Estimates, from a fitted model

compound | ML-estimated elastic constant C33 [GPa]
Li0.8Mn0.2Au2: 138
BeH4N2: 67
Rh2Al: 311
InB2Mo5: 360
Mg0.0088Sc0.0263Zr0.035Al0.93N: 331
GaRbH8N4 (#85): 52
Au2CdYb: 116
manganese(IV) chloride (#88): 22.4
IrCu2O4: 270
NaMnBr3: 37.2
Ge0.6Ni0.4: 234
Cd2Au4Tb: 152
Cr3TaSc4Sr9O22: 275
FeCMo3O8: 205
Cu2HoB2C: 260
Nb5SiB2: 379